Machine-learning estimates, not calculations

crystal; system; theory; remark; +8/+6 level relative to the VBM [eV]
ferroelectric orthorhombic HfO2; nearest-neighbour pair of the Si-on-O substitution and the S-on-O substitution; ML-HSE06; shallow levels aren't counted; 0.97